# Predictions of a model fitted to DFT for real and hypothetical materials

Formula & Theory & Remark & Result \\
\hline
Ca$_{2}$AsI(0001) on Cu$_{2}$MgSiS$_{4}$(110) & ML-r²SCAN+rVV10 & this method failed a lab check & interface separation energy 0.24 J m-2 \\
TiO$_{2}$(101) [I4$_{1}$/amd] on a Li$_{3}$NbO$_{4}$(110) substrate & ML-r²SCAN+rVV10 with HSE06 band edges & - & valence band offset (film relative to the substrate) 0.00 eV \\